Throughout this document, values are a machine-learned model's estimates of what the named functional would produce, not calculations or measurements. Some random noise has been added.

The entry for silicon containing a single Co interstitial and Te occupying one Si site as nearest neighbours records the ML-estimated HSE06 pair binding strength (energy by which the neutral pair lies below its separate neutral constituents) as 0.5 eV.
With ML-estimated HSE06, the trapping energy (energy released when the neutral cluster binds one more neutral interstitial) for a vacancy decorated with one N on adjacent substitutional sites in silicon with interstitial Al attached is 5.4 eV.
With the ML-estimated HSE06 functional, the defect-pair binding energy (all species neutral, positive for attraction) for Cu substituting for Ge with a vacancy as its nearest neighbour in Ge (Fd-3m) works out to 0.75 eV.
ML-estimated HSE06 predicts the pairing energy (isolated neutral defects minus neutral pair, positive if bound) for a defect pair in SiGe, ordered as zinc blende (the real alloy is random) with Ag occupying one Ge site next to substitutional B on the Ge site to be 0.1 eV.
With ML-estimated HSE06, the binding energy for one vanadium atom in an interstitial position directly beside substitutional Sb on the Si site in silicon (remark: all defects neutral) is 0.5 eV.
For a vacancy decorated with three Ga on adjacent substitutional sites in Si with the H_i defect attached, the interstitial trapping energy (energy before capture minus energy after, neutral charge states throughout) expected from ML-estimated HSE06 is 2.5 eV.
For Se at a site normally held by Si and an interstitial Fe atom on neighbouring sites in Si (remark: all defects neutral), the defect-pair binding energy at the ML-estimated HSE06 level of theory is about 0.8 eV.
Within the ML-estimated HSE06 approximation, the interstitial binding energy (relative to the existing neutral cluster and a distant neutral interstitial, positive if bound) for the B_i defect bound to the Ge3V complex in Si (Fd-3m) takes the value 7.1 eV.
ML-estimated HSE06 pair binding energy for a pair of adjacent defects in SiGe, ordered as zinc blende (the real alloy is random) comprising one S atom in an interstitial position and interstitial Ru (remark: all defects neutral): 0.62 eV.
